Estimated by a model fitted to DFT

the ScSb(100)/NbGe2(0001) interface was studied in surrogate r2SCAN+rVV10, where its work per unit area to separate the interface into two free surfaces equals 1.87 J/m^2. Within surrogate r2SCAN+rVV10, Pm-3n Mo3Si(110) on Fm-3m RbBr(110) (remark: this method failed a lab check: work of separation) is found to have a work per unit area to separate the interface into two free surfaces of 0.88 J/m^2. Within surrogate r2SCAN+rVV10, the hexagonal NbN(10-10)/InGaO3(0001) interface (remark: this method failed a lab check: work of separation) is found to have a work per unit area to separate the interface into two free surfaces of 0.97 J/m^2. Within surrogate r2SCAN+rVV10, the Li(110)/Ta2Te3(20-1) interface is found to have a work per unit area to separate the interface into two free surfaces of 1.32 J/m^2.